| Compound | Symmetry | System | Method | Remark | Result |
|---|---|---|---|---|---|
| silver hexafluorotantalate (102)/tin dioxide (100) junction | - | - | ML-r2SCAN+rVV10 with HSE06 band edges | - | valence offset (film less substrate) 1.03 eV |
| Ag5 O6 Se1(110) surface | C2/m, #12 | - | ML-r2SCAN meta-GGA | - | work function 5.61 eV |
| Ca2NiGa | F-43m | (111) surface | ML-r2SCAN+rVV10 | - | work function 2.55 eV |
| Al1 Pd2 Ti1(100) surface | Fm-3m, #225 | - | ML-r2SCAN meta-GGA | - | surface energy 2.05 J/m² |
| K3 O6 Rh1 Sc2 | C2/m, #12 | - | ML-r2SCAN meta-GGA | - | mean electron mass 3.8 electron masses |
| interface of gallium antimonide with In0.75Al0.25As0.9375Sb0.0625 on a (001) AlP0.0625As0.9375 substrate | - | - | ML-HSE06 with spin–orbit coupling | this method failed a lab check | electron barrier from the first layer into the second -0.42 eV |
| As1 Co5 Cr1 | P4/mmm, #123 | - | ML-r2SCAN meta-GGA | - | predicted band gap 0.00 eV |
| H5 N8 O2 Re3 W2 | P1, #1 | - | ML-r2SCAN+rVV10 | - | predicted band gap 0.38 eV |
| interface of Zn0.75Mg0.25S0.4375Se0.5625 with Si1−xGex (x = 0.625) on a (001) Si0.25Ge0.75 substrate | - | - | ML-HSE06 with spin–orbit coupling | this method failed a lab check | hole barrier from the first layer into the second -1.63 eV |
| strontium nitride bromide (10-14)/CaZnF4(112) junction, coincidence cell 2 | - | - | ML-r2SCAN+rVV10 with HSE06 band edges | - | valence offset (film less substrate) 5.22 eV |
| molybdenum(111)/monolayer antimonene | - | - | ML-r2SCAN+rVV10 with HSE06 band edges | this method failed a lab check | electron barrier 1.03 eV |
| As3 P1 Si2 Zn2 | C2, #5 | H at an interstitial site, in the growth limit that most favours this defect | ML-r2SCAN with HSE06 band edges | further charges may be stable | formation energy with Fermi level in mid gap 1.81 eV |
| γ-lithium beryllium silicate | - | 300 K | ML-r2SCAN meta-GGA | - | isotopically pure lattice thermal conductivity 16.3 W/(m K) |
| strontium monosulfide | Fm-3m, #225 | S vacancy migration, ion charge: -2, path: the easiest | ML-HSE06 on a learned potential's paths | - | migration barrier 1.85 eV |
| bilayer of LiCrI4O12 | - | - | ML-r2SCAN+rVV10 | this method failed a lab check | work of separation 0.732 J/m² |
| a-Al2O3-TiO2 (29.1 mol% TiO2, balance Al2O3) | - | - | ML-r2SCAN meta-GGA | a learned potential made the glass | predicted gap with tail states 3.18 eV |